About these data: all values are estimated by a machine-learned model of the named method and are neither calculated nor measured. Some random noise has been added.

The ML-estimated HSE06 result for the binding energy (positive if they attract) (between neutral defects) of a P–Si defect pair (P_{N}–Si_{Ga}) in wurtzite GaN is 0.90 eV.
Property: binding energy Eb (neutral defects, isolated defects minus complex); system: the Ag_Zn–C_O center in zinc oxide (ZnO); ML-estimated HSE06 value: about 0.4 eV.
For the complex formed by the Co interstitial and a Hf-on-La substitution in rhombohedral perovskite AlLaO$_{3}$, ML-estimated HSE06 gives the binding energy E$_{b}$ (neutral defects, energy released on pairing) as about 1.82 eV.
ML-estimated HSE06 | the C-Fe pair (C$_{S}$–Fe$_{i}$) in 2H-molybdenum disulphide | complex binding energy (energy released on pairing) for neutral defects | 1.88 eV
We consider a vacancy of La next to Fe on La's site in rhombohedral LaAlO3 (R-3c), for which the ML-estimated HSE06 binding energy (positive if they attract) (between neutral defects) is -0.69 eV.
